## monoclinic Mg2CuS3(101) (Cc, No. 9), from the bulk band edges
ML-DFT-HSE06 results
electron affinity: 4.8 eV

## orthorhombic FeCrBaH4F3(010) (Cmc21, No. 36), from the bulk band edges
ML-DFT-HSE06 results
electron affinity: 1.9 eV

## rhombohedral In2Al3ScO9(0001) (R32, No. 155), from the bulk band edges
ML-DFT-r2SCAN results
electron affinity: 2.2 eV

## orthorhombic Sc2SrS4(100) (Pnma, No. 62), from the bulk band edges
ML-DFT-HSE06 results
electron affinity: 2.7 eV